Estimates, from a fitted model

Columns: ML-estimated band gap [eV]; ML-estimated Debye temperature [K]; ML-estimated volume per atom [Å³]; ML-estimated thermal conductivity [W/(cm K)]; ML-estimated melting point [kelvin]
Ba<sub>3</sub>HoBi<sub>3</sub>O<sub>9</sub>: 2.85 251 18.20 0.0101 1527
NaLa<sub>1.96</sub>Nd<sub>0.04</sub>TaO<sub>6</sub>: 4.47 371 13.98 0.0192 2155
Na1.92Ba0.08Mg2RuH8: 3.06 479 10.93 0.0243 899
Mg<sub>2</sub>NCl<sub>0.7</sub>F<sub>0.3</sub>: 3.96 571 13.53 0.052 1633
Nd2Se1.5S1.5: 2.27 269 24.8 0.0170 1896
Sm<sub>2</sub>RuO<sub>5</sub>: 0.82 404 13.42 0.0325 2139
CaTi<sub>0.95</sub>Zr<sub>0.05</sub>O<sub>3</sub>: 3.34 631 11.30 0.0342 2164
Ca<sub>2</sub>CuOsO<sub>6</sub>: 0.39 412 11.33 0.0275 1533